Estimates for ideal, clean interfaces

* LaRh<sub>2</sub> (111)/MoP (10-11) stack: ML-estimated r²SCAN+rVV10 ideal work of separation 2.9 J/m²
* P63mc GaN(10-10) on P63/mmc Na3Sb(10-10): ML-estimated r²SCAN+rVV10 ideal work of separation 0.9 J/m²
* Sr<sub>2</sub>Ru<sub>3</sub>O<sub>10</sub> (10-1)/WN (10-12) stack: ML-estimated r²SCAN+rVV10 ideal work of separation 4.8 J/m²
* Fd-3m YNi2(100) on Fm-3m Al(111): ML-estimated r²SCAN+rVV10 ideal work of separation 3.4 J/m²
* Ta<sub>2</sub>C (01-11)/CoSi (111) stack: ML-estimated r²SCAN+rVV10 ideal work of separation 4.3 J/m²
* Fm-3m CeO2(111) on I4/mmm Na4OI2(001): ML-estimated r²SCAN+rVV10 ideal work of separation 0.3 J/m²
* P4/mmm TiAlN2(001) [rock salt (100)] on P4/mmm NbIr(101): ML-estimated r²SCAN+rVV10 ideal work of separation 3.7 J/m²
* Cmcm CaTi2O4(001) on Pm-3n V3Sb(100): ML-estimated r²SCAN+rVV10 ideal work of separation 2.3 J/m²
* cubic ZnS (110)/BaBiO<sub>3</sub> (010) stack: ML-estimated r²SCAN+rVV10 ideal work of separation 0.9 J/m²
* Os (10-11)/Zr<sub>5</sub>Ge<sub>3</sub> (10-10) stack: ML-estimated r²SCAN+rVV10 ideal work of separation 5.1 J/m²
* Fm-3m VN(100) on Fm-3m Fe3Al(111): ML-estimated r²SCAN+rVV10 ideal work of separation 3 J/m²
* LuRh<sub>2</sub> (100)/TiRu (111) stack: ML-estimated r²SCAN+rVV10 ideal work of separation 4.3 J/m²
* Zr<sub>3</sub>AlN (010)/GdSb (100) stack: ML-estimated r²SCAN+rVV10 ideal work of separation 2.7 J/m²
* P4/mmm NbIr(101) on F-43m InSb(110): ML-estimated r²SCAN+rVV10 (remark: this method failed a lab check: work of separation) ideal work of separation 1.8 J/m²
* Y<sub>2</sub>C (10-14)/V<sub>6</sub>Si<sub>5</sub> (010) stack: ML-estimated r²SCAN+rVV10 ideal work of separation 2.8 J/m²
* ZrB<sub>2</sub> (10-11)/CaTe (100) stack: ML-estimated r²SCAN+rVV10 (remark: this method failed a lab check: work of separation) ideal work of separation 1.3 J/m²